# Approximate values from a learned model for known or invented materials

[ML-r2SCAN+rVV10] film of Bi(0001) on WC-terminated W2C(110) (remark: this method failed a lab check): work of separation = 1.62 J/m²